Machine-learning estimates, not calculations

compound, symmetry, system, functional, remark, result
wurtzite beryllium oxide, #186, S–Zn defect pair (S_O–Zn_Be), ML-HSE06 hybrid DFT, shallow levels aren't counted, (+/2+) CTL above the VBM 1.23 eV
SiC, P63mc, "I migration by the interstitial mechanism, 4H, charge -1", ML-HSE06 hybrid DFT, -, migration barrier 1.37 eV
Si (silicon), -, S–Fe defect pair (S_Si–Fe_i), ML-predicted HSE06 hybrid DFT, shallow levels aren't counted, (0/+) CTL below the CBM 0.46 eV
La2O3 (lanthanum oxide), #164, "Se–vacancy pair moving on the O sublattice, hexagonal, doubly positive", surrogate r2SCAN meta-GGA, -, migration barrier 1.73 eV
monoclinic hafnium oxide, -, Mg–Mn defect pair (Mg_Hf–Mn_Hf), estimated HSE06 hybrid DFT, shallow levels aren't counted, (−/0) CTL below the CBM 4.23 eV
h-BN, P63/mmc, F on N's site next to P on N's site, ML-predicted HSE06 hybrid DFT, shallow levels aren't counted, (+/2+) CTL above the VBM 2.31 eV
rutile germanium dioxide, -, Sr–Zr defect pair (Sr_Ge–Zr_Ge), ML-HSE06 hybrid DFT, -, binding energy of the complex for (Sr_Ge-Zr_Ge)^+ from Sr_Ge^+ + Zr_Ge^0 (positive means attraction) 0.3 eV
TiC (titanium carbide), #225, "Mg–vacancy pair moving on the Ti sublattice, rock-salt", ML-predicted r2SCAN meta-GGA, -, migration barrier 5.06 eV
anatase (titanium dioxide), -, Sc–vacancy defect pair (Sc_Ti–v_Ti), ML-predicted HSE06 hybrid DFT, -, binding energy of the complex for EF = Ev + Eg/2 (positive means attraction) 0.21 eV
monoclinic zirconia, -, As–vacancy defect pair (As_Zr–v_O), ML-estimated HSE06 hybrid DFT, shallow levels aren't counted, (−/+) CTL above the VBM 3.78 eV
InGaZnO4 (IGZO), #10, "Ta–Co defect pair (Ta_Ga–Co_i), an ordered alloy", ML-predicted HSE06 hybrid DFT, -, "binding energy of the complex for p-type limit, EF = Ev (positive means attraction) -1.58 eV"
AlN (aluminum nitride), -, As–Al defect pair (As_N–Al_i), surrogate HSE06 hybrid DFT, -, binding energy of the complex for (As_N-Al_i)^- from As_N^0 + Al_i^- (positive means attraction) 0.78 eV
2H-molybdenum disulfide, -, La–Zn defect pair (La_Mo–Zn_Mo), ML-HSE06 hybrid DFT, -, binding energy of the complex for (La_Mo-Zn_Mo)^3- from La_Mo^- + Zn_Mo^2- (positive means attraction) -0.11 eV
AlAs (aluminum arsenide), -, "migration of the Te interstitial, doubly negative", surrogate HSE06 hybrid DFT, -, migration barrier 1.31 eV
InP (indium phosphide), -, Ga–Ta defect pair (Ga_P–Ta_In), ML-predicted HSE06 hybrid DFT, shallow levels aren't counted, (+/2+) CTL above the VBM 0.24 eV
SiO2 (silica), #154, "migration of the Bi interstitial, α-quartz, net charge 0", ML-estimated r2SCAN meta-GGA, -, migration barrier 0.52 eV
α-Al2O3, R-3c, Ga on O's site next to interstitial Cr, ML-estimated HSE06 hybrid DFT, -, binding energy of the complex for neutral defects (positive means attraction) 3.13 eV
GaN (gallium nitride), -, As–C defect pair (As_Ga–C_N), ML-predicted HSE06 hybrid DFT, shallow levels aren't counted, (−/+) CTL above the VBM 3.1 eV
GaAs (gallium arsenide), -, "migration of the Cd interstitial, doubly positive", estimated r2SCAN meta-GGA, -, migration barrier 0.57 eV
Y2O3 (yttrium oxide), #206, "migration of the S interstitial, bixbyite, doubly negative", ML-estimated r2SCAN meta-GGA, -, migration barrier 1.66 eV
C, Fd-3m, O on C's site next to Se on C's site, surrogate HSE06 hybrid DFT, -, binding energy of the complex for (O_C-Se_C)^2- from O_C^2- + Se_C^0 (positive means attraction) 5.29 eV
MgO, Fm-3m, "I migration by the vacancy mechanism, rock-salt, on O's site, paired with a vacancy of O, charge +3", ML-estimated r2SCAN meta-GGA, -, migration barrier 2.96 eV
ZnSe (zinc selenide), -, "migration of the Hf interstitial, net charge 0", surrogate r2SCAN meta-GGA, -, migration barrier 1.36 eV
Si2N2O, Cmc21, Al on Si's site next to Sr on Si's site, ML-HSE06 hybrid DFT, -, binding energy of the complex for (Al_Si-Sr_Si)^2- from Al_Si^- + Sr_Si^- (positive means attraction) -0.26 eV
CdTe (cadmium telluride), -, "S–vacancy pair moving on the Te sublattice, doubly positive", ML-predicted r2SCAN meta-GGA, -, migration barrier 1.16 eV
CaF2 (calcium fluoride), #225, "Cl–vacancy pair moving on the F sublattice, fluorite-type, singly positive", ML-predicted HSE06 hybrid DFT, -, migration barrier 1.52 eV
Al (aluminum), -, F–vacancy pair moving on the Al sublattice, ML-estimated r2SCAN meta-GGA, -, migration barrier 0.92 eV
Cu2O, Pn-3m, F on O's site next to O on Cu's site, estimated HSE06 hybrid DFT, shallow levels aren't counted, (0/+) CTL above the VBM 0.37 eV
ZnO (zinc oxide), -, Cu–F defect pair (Cu_Zn–F_i), ML-HSE06 hybrid DFT, shallow levels aren't counted, (−/0) CTL above the VBM 0.89 eV
beta-Ga2O3, C2/m, Li on Ga's site next to Mo on Ga's site, ML-estimated HSE06 hybrid DFT, shallow levels aren't counted, (0/+) CTL above the VBM 1.95 eV
NiSi (nickel monosilicide), #62, "Sb–vacancy pair moving on the Si sublattice, orthorhombic", surrogate r2SCAN meta-GGA, -, migration barrier 1.78 eV
romarchite (tin monoxide), -, K–Zn defect pair (K_Sn–Zn_Sn), estimated HSE06 hybrid DFT, -, binding energy of the complex for (K_Sn-Zn_Sn)^0 from K_Sn^- + Zn_Sn^0 + h⁺ (positive means attraction) 0.41 eV